Approximate values from a learned model for possibly hypothetical materials (not first-principles results):

ML-r²SCAN gives CaAu2Al (P6_3/mmc) a product of resistivity and mean free path of 13.2 ×10⁻¹⁶ Ω m².
ML-r²SCAN gives MgSi2Sn2 (C2/m) a product of resistivity and mean free path of 39.4 ×10⁻¹⁶ Ω m².
ML-r²SCAN predicts that TaNbGaC (P6_3mc) has a product of resistivity and mean free path of 12.8 ×10⁻¹⁶ Ω m².
ML-r²SCAN predicts that Ti3ZrGa2C2 (P3m1) has a product of resistivity and mean free path of 19.0 ×10⁻¹⁶ Ω m².
ML-r²SCAN gives Be2Zn15InGa2Cu6 (R-3m) a product of resistivity and mean free path of 15.1 ×10⁻¹⁶ Ω m².
ML-r²SCAN predicts that Hf3Ni2AuZn3 (P-62m) has a product of resistivity and mean free path of 15.1 ×10⁻¹⁶ Ω m².
ML-r²SCAN gives Ga2Si2Ni5Au2 (Fm-3) a product of resistivity and mean free path of 16.4 ×10⁻¹⁶ Ω m².
ML-r²SCAN gives ScCuPdZn (F-43m) a product of resistivity and mean free path of 8.8 ×10⁻¹⁶ Ω m².